Q: What does ML-r2SCAN give for orthorhombic AgZnSb [#39]?
A: The predicted band gap Eg is 0.0 eV.

Q: What does ML-r2SCAN give for a neutral mercury vacancy (V_Hg) in orthorhombic TiHgRh₂ [#63] (Hg-rich)?
A: The formation energy E_f is 1.0 eV.

Q: What does an ML model of an optimally tuned hybrid give for orthorhombic Y₆Bi₂O₁₅ [#36]?
A: The predicted band gap Eg is 3.4 eV.

Q: What does ML-HSE06 give for cubic Hg₂ZnRu(CN)₆ [#225]?
A: The electronic part of the relative permittivity (εel) is 3.4.

Task: estimate the ML-r2SCAN+rVV10 result for the Zn (0001)/IrO₂ (110) interface (remark: this method failed a lab check).
Answer: work of separation 2.1 J m-2

Q: What does an ML model of a dielectric-dependent hybrid + spin-orbit coupling give for KTa0.25Nb0.75O3/SrSnO3 on SrTiO3(001) (remark: this method failed a lab check)?
A: The valence band offset ΔEv (positive if lower in the second layer) is 0.6 eV.

Q: What does ML-r2SCAN give for Hf5Si3 on Si(110), with segregated Te?
A: The interfacial energy γ is 1.0 J m-2.

Q: What does an ML model of the study of a defect (r2SCAN+rVV10, against HSE06's band edges) give for an interstitial hydrogen atom (Hᵢ) in rhombohedral CsK₂Au₃Sb₂ [#166] (remark: further charges may be stable)?
A: The defect formation energy at mid-gap under the most favorable growth conditions is 1.5 eV.

Q: What does ML-r2SCAN+rVV10 give for the graphite/1L phosphorene contact?
A: The unrelaxed W_sep is 0.3 J m-2.

Task: estimate the ML-r2SCAN+rVV10 result for I4₁/amd NbBO₄ (110) with a P3̄m1 HfSe₂ (0001) overlayer, fit 2 (remark: this method failed a lab check).
Answer: work of separation 0.2 J m-2

Task: estimate the ML-r2SCAN result for the Ag–Mn antisite pair in monoclinic Mn₄AlAg₃Pt₈ [#6] (charge: 0).
Answer: ΔE for site exchange of a nearby atom pair -0.1 eV

Task: estimate the ML-r2SCAN result for a-Sr–Al–Si–O (21.1 at.% Sr, 11.4 at.% Al, 9.7 at.% Si and 57.7 at.% O) (remark: a learned potential made the glass).
Answer: formation energy E_f -3.2 eV atom⁻¹

Q: What does ML-r2SCAN give for monoclinic trilithium hexafluorogallate [#14]?
A: The predicted band gap Eg is 7.7 eV.

Q: What does ML-r2SCAN+rVV10 with HSE06 band edges give for the AuAl₂ (111)/1L MoSi₂N₄ contact (remark: this method failed a lab check)?
A: The Schottky barrier height for electrons is 0.4 eV.

Task: estimate the ML model of the study of adsorption in HSE06 (starting from r2SCAN's structures) result for a (001)-oriented tetragonal UPt₆Cd surface [#123].
Answer: HSE06 adsorption energy of H -0.5 eV

Q: What does ML-r2SCAN give for a (320)-oriented orthorhombic Ag₂Zn₃O₄ surface [#33]?
A: The E_vac − E_VBM is 5.5 eV.